Estimates, from a fitted model

# ML-estimated band gap [electron volts]; ML-estimated Debye temperature [K]; ML-estimated modulus of compression [GPa]; ML-estimated thermal conductivity [W m⁻¹ K⁻¹]; ML-estimated zero-frequency dielectric constant
vanadium silver telluride (VAg3Te4), 0.61 130 19.5 0.82 9.3
NaCl0.94Br0.06, 8.08 300 24.8 3.93 5.8
aluminum vanadium oxide (AlV4O8), 0.56 650 217 4.57 16.9
RuS1.95O0.01, 1.38 550 194 18.7 16.8
K0.75Rb0.25Br, 6.94 160 14.7 2.13 4.82
Rb0.97Na0.03LaW2O8, 4.27 290 83 2.27 12.2
Rb3Te3Sb (P2_13), 1.65 120 11.6 0.56 7.7
Te2Zr3Se7Br10, 1.72 150 17.0 0.75 10.4
In2Na2SiSe6, 2.64 180 23.0 0.94 9.2
CsInSi2Se6, 2.39 170 21.4 0.65 9.9
cesium dysprosium silver telluride (Cs2DyAg3Te4), 1.55 140 25.3 0.392 11.1
Ni15Te12Br10O34, 2.93 270 43.0 2.41 8.4